## Y2V2O7 (space group P-1)
ML-r2SCAN+U results
bulk modulus: 119 GPa

## NiMn3Nb2 (space group No. 166)
ML-DFT (r2SCAN) results
bulk modulus: 139 GPa

## Fe2Li2KFr3F12 (space group No. 224)
ML-DFT (r2SCAN) results
bulk modulus: 42.4 GPa

## Sn3ZnPd4Ca2 (space group No. 115)
ML-DFT (r2SCAN) results
bulk modulus: 86 GPa

## Pu12CsSi12Te8Se4I (space group No. 65)
ML-r2SCAN+rVV10 results
bulk modulus: 42.2 GPa

## Hf10N11 (space group No. 47)
ML-DFT-LDA results
bulk modulus: 282 GPa

## Ir2RhSc (space group No. 225)
ML-DFT (r2SCAN) results
bulk modulus: 249 GPa

## BaV3Cr9Co8Pd3 (space group P6/mmm)
ML-DFT (r2SCAN) results
bulk modulus: 113 GPa

## Pb11OsNa6Se2O25 (space group No. 2)
ML-DFT (r2SCAN) results
bulk modulus: 42.5 GPa

## Ga2Mn2O7 (space group No. 227)
ML-r2SCAN+rVV10 results
bulk modulus: 248 GPa

## Nb3O2 (space group No. 123)
ML-DFT (r2SCAN) results
bulk modulus: 233 GPa

## AlBe6Sr4Si (space group No. 187)
ML-DFT (r2SCAN) results
bulk modulus: 42.6 GPa

## YLi3I2Br4 (space group No. 14)
ML-DFT (r2SCAN) results
bulk modulus: 16.1 GPa

## InCa3P3 (space group No. 62)
ML-DFT (r2SCAN) results
bulk modulus: 51.7 GPa

## IrBi2O6 (space group No. 136)
ML-DFT (r2SCAN) results
bulk modulus: 151 GPa

## K3TeHg2 (space group No. 62)
ML-DFT (r2SCAN) results
bulk modulus: 12.7 GPa